Values estimated by a neural network for materials that may not exist:

| Compound | Space group | Method | Permittivity at 633 nm (ε2) |
|---|---|---|---|
| YRh₅Sb | P4/mmm, tetragonal | ML-r²SCAN | 21 |
| URh₂Si₂ | I4/mmm, tetragonal | ML-r²SCAN | 20 |
| ScPdPtAl | P-6m2 | ML-r²SCAN | 10 |
| MgGa₃Si₄Rh₂ | P1̄, triclinic | ML-r²SCAN | 25 |
| Ni₃Te₃As₃Pd₆Rh₂ | Pnma, orthorhombic | ML-r²SCAN | 19 |
| Mg₅Be₅Ni₆ | Cc, monoclinic | ML-r²SCAN | 17 |
| Sr₅Au₃ | Cmmm, orthorhombic | ML-r²SCAN | 9 |
| AlNi₆Sb₁₂Pt₁₂Au | P4/mmm, tetragonal | ML-r²SCAN | 21 |
| Hf₃Pd₂Al | Fd3̄m, cubic | ML-r²SCAN | 20 |
| CaSc₂SnC | P4/mmm, tetragonal | ML-r²SCAN | 16 |
| SrPd₃Rh₄S₁₂ | Im3̄, cubic | ML-r²SCAN | 13 |
| Pd₃Cu₂Si₄ | C2/m, monoclinic | ML-r²SCAN | 19 |